# Approximate values from a learned model for real and hypothetical materials (not calculations)

Calculations on a TiCr2 contact to InAlAs2 (001) with ML-r²SCAN yield a specific interfacial energy of 0.36 J/m².
Calculations on interstitial Sn in SnTe in Pnma (in the growth that favours it most) with ML-r2SCAN+rVV10 with HSE06 band edges (remark: further charges may be stable) yield a defect formation energy E^f for a mid-gap Fermi level of 1.91 eV.
Calculations on Ti on Nb's site in Nb2MoO8 in P1 with ML-r2SCAN with HSE06 band edges (remark: further charges may be stable) yield a (0/1−) charge transition level above the VBM of 1.06 eV.
Calculations on the (102) surface plane of Y3TaNb2O12 in P212121, No. 19 (from the bulk band edges) with ML-HSE06 yield an ionisation energy of 7.96 eV.